Approximate values from a learned model for known or invented materials (not calculations):

- Ag(100)/Bi$_{2}$Se$_{3}$ monolayer junction: ML-r2SCAN+rVV10 with HSE06 band edges (remark: this method failed a lab check) n-type barrier height -0.89 eV
- amorphous Al55Hf24Zr21 oxynitride with 38% N: ML-r2SCAN+rVV10 (remark: a learned potential made the glass) density 5.62 g/cm³
- AsBePSn in I2$_{1}$2$_{1}$2$_{1}$, No. 24, H in an interstitial position (H$_{i}$): an ML model of the study of a defect (r2SCAN+rVV10, against HSE06's band edges) (remark: further charges may be stable) defect formation energy at mid-gap under the most favorable growth conditions 1.84 eV
- Sb14H18O10P2 in P-1: ML-r2SCAN+rVV10 effective mass of electrons 0.85 m_0
- SrZnAsF in P4/nmm, Nb on Zn's site, in the growth that favours it most: ML-r2SCAN with HSE06 band edges (remark: further charges may be stable) formation energy for E$_{F}$ in the middle of the band gap 1.83 eV
- amorphous Si–Sc–Mg–O–N (24 at.% Si, 7.7 at.% Sc, 7 at.% Mg, 50.9 at.% O and 10.4 at.% N): an ML model of a learned potential density 2.79 g/cm³
- PdScSnSr in F$\bar{4}$3m, No. 216: ML-r2SCAN Drude plasma energy ħΩ_p 4.37 eV
- Mn$_{8}$NbNi$_{21}$Rh$_{3}$Ti$_{3}$ in C2/m, No. 12: ML-r2SCAN E$_{form}$ -0.29 eV atom⁻¹